Please note that all values here are machine-learned estimates of the indicated method's results, not actual calculations or measurements. Some random noise has been added.

The work of separation (relaxed separated slabs minus the joined interface, per unit area, with the impurity on its preferred side) obtained with ML-estimated r2SCAN for the Ir(001)/lithium metasilicate-type Li2SiO3(100) interface after the addition of 2/3 ML of F (remark: not checked against measurements) is about 0.32 J/m2.
We consider Cr(110) deposited over 8.0 atoms/nm² of H on rock salt-type MgO(110) (remark: this method failed a lab check: a work of adhesion's change between two substrates), for which the ML-estimated r2SCAN+rVV10 relaxed work of separation (cost per unit area of detaching the film, with the impurity on the more favourable face) is about 1.6 J/m².
Going by ML-estimated r2SCAN+rVV10, the relaxed work of separation for a layer of Sb(0001) on a substrate of CaF2(111) (fluorite structure) with 5.2e14 atoms/cm² of H sandwiched between them (remark: this method failed a lab check: a work of adhesion's change between two substrates) should be 0.45 J/m².
Within ML-estimated r2SCAN+rVV10, the film-substrate work of separation (including relaxation, with the impurity remaining on the surface where it is more stable) for the Cr(110)-on-Ta-ended tungsten carbide-type TaN(0001) interface carrying 7.4 Zr atoms per square nanometre (remark: this method has passed no lab check, and failed one on pairs that react) comes to about 2.9 J/m².
The table lists the ML-estimated r2SCAN impurity-modified work of separation for the W(110)/molybdenum disilicide-type WSi2(110) stack with 8.5 F atoms per square nanometre between the layers (remark: not checked against measurements) as 0.8 J/m².
With the ML-estimated r2SCAN+rVV10 functional, the relaxed adhesion energy (work per area to split the interface, minimized over which surface keeps the impurity) for W(110) on CaO(110) (rock salt structure) with B at 0.89 monolayer coverage where the two meet (remark: this method failed a lab check: a work of adhesion's change between two substrates) works out to 2.83 J/m2.
For WC-ended W2C(110) (ζ-Fe2N structure) coated with Ti(0001), with O at a dose of 1.1e15 cm^-2 at the boundary (remark: this method has passed no lab check, and failed one on pairs that react), the work of separation (relaxed, with the impurity staying on whichever surface gives the lower energy) at the ML-estimated r2SCAN+rVV10 level of theory is about 4.0 J/m².
Property: relaxed film-substrate work of separation; system: a film of Ru(0001) on MoO2(-101) (tugarinovite structure) with H at 12.3 atoms per nm² at the interface (remark: not checked against measurements); ML-estimated r2SCAN value: 0.3 J/m2.
Based on ML-estimated r2SCAN+rVV10, the work of separation (relaxed, with the impurity staying on whichever surface gives the lower energy) for a film of Fe(110) on Zr-ended aluminium diboride-type ZrB2(0001) with 11.5 atoms of O per square nanometre at the interface (remark: this method has passed no lab check, and failed one on pairs that react) is estimated at 1.20 J/m2.
Density functional theory with ML-estimated r2SCAN puts the interfacial work of separation (both surfaces relaxed, impurity retained by the one that binds it more strongly) for Os(0001) deposited over 4.8 O atoms per square nanometre on RuSi(110) (caesium chloride structure) (remark: not checked against measurements) at about 1.8 J/m2.
We report the ML-estimated r2SCAN relaxed separation work for the Sr(111)/CuAl2-type W2B(101) interface after the addition of 11.5 Cl atoms per square nanometre (remark: not checked against measurements) as about 0.69 J/m².
Evaluating the relaxed work of adhesion for TiN(001) on CrB-type NbB(010) with 7.2 atoms of B per square nanometre where the two meet (remark: not checked against measurements) with ML-estimated r2SCAN gives 1.60 J/m2.
Within ML-estimated r2SCAN+rVV10, the relaxed interfacial work of separation for lithium niobate-type LiTaO3(10-10) covered first with H at an areal density of 3.6 nm^-2 and then with Ru(0001) (remark: this method failed a lab check: a work of adhesion's change between two substrates) comes to about 1.15 J/m².
The ML-estimated r2SCAN prediction for the interfacial work of separation of an interface holding N at 13.1 atoms per nm² between Ni(001) and LiGaO2(010) (β-NaFeO2 structure) (remark: not checked against measurements) is about 0.6 J/m2.
Going by ML-estimated r2SCAN, the work of separation after relaxation for the Bi(0001)/Ta-ended aluminium diboride-type TaB2(0001) boundary decorated with S at 1.86 monolayer coverage (remark: not checked against measurements) should be 0.12 J/m².
According to ML-estimated r2SCAN, the relaxed adhesion energy (work per area to split the interface, minimized over which surface keeps the impurity) for Ag(111) on α-cristobalite-type SiO2(001) with 2.8e14 Cl atoms per square centimetre between them (remark: not checked against measurements) equals about 1.28 J/m2.
